Rough figures, taken from calculations and perturbed at random

approximate HSE06 run on monoclinic HfO2, complex of the La_Hf substitutional defect and Sn on the Hf sublattice at nearest-neighbour separation finished: binding energy (positive if they attract) (between neutral defects) = 0.14 eV
approximate HSE06 run on germanium, vacancy left by a missing Ge atom in the first coordination shell of P on the Ge sublattice finished: equilibrium binding energy at the conduction band's bottom = 1.44 eV
approximate HSE06 run on alpha-GaN, boron in place of one gallium atom next to iron in place of one gallium atom finished: binding energy of the +1 complex = 0.94 eV
approximate HSE06 run on θ-Al2O3, vacancy of Al next to interstitial H (remark: v_Al–H_i(-4) may not be converged) finished: -2/-4 transition level relative to the CBM (downward) = 0.27 eV
approximate HSE06 run on 2H-AlN, S_N-Zn_Al pair finished: fixed-charge binding energy for S_N(+1) + Zn_Al(0) → S_N–Zn_Al(+1) = 0.17 eV
approximate r2SCAN run on HfSiO4 [I41/amd], Cl migration by the vacancy mechanism, zircon-type, on O's site, paired with a vacancy of O, charge +3 finished: migration enthalpy (in all three dimensions) = 3.29 eV
approximate HSE06 run on silicon, nearest-neighbour pair of a single In atom replacing Si and the C interstitial finished: transition level above valence band (0/-1) = 0.86 eV
approximate HSE06 run on tin dioxide (SnO2) [P42/mnm], diffusion of interstitial vanadium, rutile, q=+3, unpaired electrons: 2 finished: migration barrier (along [0 0 1]) = 0.97 eV
approximate HSE06 run on hexagonal La2O3, Sb on interstitial sites in charge state +5 finished: energy barrier for diffusion (excluding formation) (within the (0 0 1) plane) = 2.1 eV
approximate HSE06 run on crystalline InGaZnO4, with Ga and Zn ordered in rows, single Ga vacancy directly beside the Sn_In substitutional defect (remark: the host may rearrange around Sn_In–v_Ga(+1)) finished: (+1/-1) level measured from the valence band maximum = 2.19 eV